{"compound": "Sr5Cu3Mn3Ti5O24", "space_group": "No. 1", "method": "ML-r²SCAN+U shifted to the HSE06 gap", "efficiency of an ideal solar cell 0.5 μm thick by direct absorption [%]": 7}
{"compound": "Ga2SiTe", "space_group": "I-42d", "method": "ML-r²SCAN shifted to the HSE06 gap", "efficiency of an ideal solar cell 0.5 μm thick by direct absorption [%]": 17}
{"compound": "In2Ag2UTe4", "space_group": "No. 15", "method": "ML-r²SCAN+rVV10 shifted to the HSE06 gap", "efficiency of an ideal solar cell 0.5 μm thick by direct absorption [%]": 21}
{"compound": "Sc3GaS6O24", "space_group": "No. 4", "method": "ML-r²SCAN shifted to the HSE06 gap", "efficiency of an ideal solar cell 0.5 μm thick by direct absorption [%]": 0}
{"compound": "C11H15N5S", "space_group": "No. 2", "method": "ML-r²SCAN+rVV10 shifted to the HSE06 gap", "efficiency of an ideal solar cell 0.5 μm thick by direct absorption [%]": 0}
{"compound": "Al2ZnPdO6", "space_group": "No. 137", "method": "ML-r²SCAN shifted to the HSE06 gap", "efficiency of an ideal solar cell 0.5 μm thick by direct absorption [%]": 3}
{"compound": "Ca2NbN3", "space_group": "No. 36", "method": "ML-r²SCAN shifted to the HSE06 gap", "efficiency of an ideal solar cell 0.5 μm thick by direct absorption [%]": 0}
{"compound": "SrPr2PdO5", "space_group": "No. 127", "method": "ML-r²SCAN shifted to the HSE06 gap", "efficiency of an ideal solar cell 0.5 μm thick by direct absorption [%]": 0}
{"compound": "Li2MnNiIO12F", "space_group": "No. 149", "method": "ML-r²SCAN shifted to the HSE06 gap", "efficiency of an ideal solar cell 0.5 μm thick by direct absorption [%]": 6}
{"compound": "CsAuP", "space_group": "Cmce", "method": "ML-r²SCAN+rVV10 shifted to the HSE06 gap", "efficiency of an ideal solar cell 0.5 μm thick by direct absorption [%]": 19}
{"compound": "C14H16As2O4", "space_group": "No. 15", "method": "ML-r²SCAN+rVV10 shifted to the HSE06 gap", "efficiency of an ideal solar cell 0.5 μm thick by direct absorption [%]": 0}
{"compound": "C26H29NO6", "space_group": "No. 1", "method": "ML-r²SCAN+rVV10 shifted to the HSE06 gap", "efficiency of an ideal solar cell 0.5 μm thick by direct absorption [%]": 0}